Surrogate-model predictions

formula; space group; case; functional; remark; result
monoclinic Ga2O3; -; defect pair of vanadium in an interstitial position and interstitial oxygen; ML-predicted HSE; -; binding energy E_b (O_i[2−] + vanadium_i[+] ⇌ (O_i–vanadium_i)[−], energy cost of separating the pair) 1.67 eV
m-HfO2; -; C on O's site next to interstitial Co; surrogate HSE06; shallow levels aren't counted; thermodynamic charge transition level (-2/-3) from the valence band 5.48 eV
silicon; -; carbon atom occupying a silicon site next to a P_Si substitution; ML-HSE06; -; energy released by the reaction C_Si(0) + P_Si(+1) + 2 e⁻ → C_Si–P_Si(-1) 0.17 eV
α-quartz SiO2; -; gallium at a silicon site next to interstitial beryllium; surrogate HSE06; -; pair binding energy (Ga_Si(-1) + Be_i(0) → Ga_Si–Be_i(-1)) 0.59 eV
wurtzite AlN; P63mc; Ga on Al's site next to Mn on Al's site; ML-estimated HSE06; shallow levels aren't counted; transition level above valence band (+1/0) 1.33 eV
bulk hexagonal BN; -; complex of Hf replacing a B atom and Si at a B site; surrogate HSE06; -; charge-neutral pair binding energy 1.8 eV
α-Al2O3; -; interstitial Li paired with an extra, interstitial O atom; surrogate HSE06; shallow levels aren't counted; transition level for +2/+1 relative to the VBM 0.73 eV
4H-SiC; P63mc; nearest-neighbour pair of Ge occupying one C site and a single Be atom replacing Si; ML-HSE06; shallow levels aren't counted; ε(-1/-2) measured down from the conduction band edge 1.09 eV
monoclinic ZrO2; -; +2 state of diffusing Ge interstitials; surrogate r2SCAN; -; activation energy for migration 2.84 eV
Hf0.5Zr0.5O2 in hafnia's polar orthorhombic form, with Hf and Zr in alternate (001) planes; -; nearest-neighbor pair of Mn substituting for Zr and a Li atom occupying a Hf site; ML-HSE06; -; binding energy for all-neutral constituents 0.91 eV